Surrogate-model predictions

Crystal; Space group; System; Method; Migration barrier [eV]
GaAs; F-43m; O migration by the interstitial mechanism, zinc-blende, charge 0; surrogate DFT-r2SCAN; 1.98
ZrO2; P21/c, monoclinic; O-vacancy-assisted migration of O-site C, monoclinic, charge state +2; estimated DFT-HSE06; 2.3
CdTe; -; Te-vacancy-assisted migration of Te-site F, charge state +1; ML-DFT-r2SCAN; 1.6
Cu2O; Pn-3m; N migration by the interstitial mechanism, cuprite, charge +1; surrogate DFT-r2SCAN; 1.12